Estimated by a model fitted to DFT

hexagonal FeSn (101̄0)/β-Ta₂N (0001) interface by estimated r²SCAN+rVV10 → interface separation energy 3.62 J/m²
cubic CoAl (110)/orthorhombic SrZrO₃ (001) interface by estimated r²SCAN+rVV10 (remark: this method failed a lab check: work of separation) → interface separation energy 1.57 J/m²